Q: What does ML-r2SCAN+U give for Bi3 Mg1 O7 in Ama2?
A: The longitudinal e_max is 0.63 C m⁻².

Q: What does ML-r²SCAN give for Cl6 In1 Si1 Tl1 in C2?
A: The longitudinal e_max is 0.64 C m⁻².

Task: estimate the ML-r2SCAN+rVV10 and r2SCAN result for Al1 Ba2 S5 Sc1 in Cmc21.
Answer: longitudinal e_max 0.13 C m⁻²

Task: estimate the ML-r²SCAN result for Zn4TeSe2S in I-42m.
Answer: longitudinal e_max 0.01 C m⁻²

Task: estimate the ML-r2SCAN+U and HSE06 result for Ba1 Bi1 Ni1 O6 Sc1 in P1.
Answer: longitudinal e_max 1.05 C m⁻²

Task: estimate the ML-r2SCAN+rVV10 and r2SCAN result for Ca2 O1 S1 in Pmn21.
Answer: longitudinal e_max 0.79 C m⁻²

Task: estimate the ML-r2SCAN+U and HSE06 result for RaFe2F8 in C2.
Answer: longitudinal e_max 0.37 C m⁻²

Task: estimate the ML-r2SCAN+rVV10 and r2SCAN result for Sc2 Te3 in Imm2.
Answer: longitudinal e_max 0.44 C m⁻²

Q: What does ML-r²SCAN give for CeTi3O8 in P21?
A: The longitudinal e_max is 2.07 C m⁻².

Q: What does ML-r2SCAN+rVV10 and r2SCAN give for H5 N2 O3 P1 Zr1 in Cc?
A: The longitudinal e_max is 0.39 C m⁻².

Task: estimate the ML-r²SCAN result for Ge5 Mg2 N8 in Cc.
Answer: longitudinal e_max 0.37 C m⁻²

Q: What does ML-r²SCAN give for Be1 Cu2 S3 Se1 Si1 in Cm?
A: The longitudinal e_max is 0.13 C m⁻².

Task: estimate the ML-r2SCAN+rVV10 and r2SCAN result for Mg1 S6 Sb2 in R3.
Answer: longitudinal e_max 0.23 C m⁻²

Q: What does ML-r²SCAN give for As1 H1 Mg1 O5 Zn1 in P212121?
A: The longitudinal e_max is 0.10 C m⁻².

Q: What does ML-r2SCAN+U give for Bi3 Ga1 O7 in Ama2?
A: The longitudinal e_max is 0.94 C m⁻².